Surrogate-model predictions for known or invented materials:

crystal, theory, remark, density [g/cm³]
amorphous Cu73Au24P3, ML-r2SCAN, a learned potential made the glass, 11.63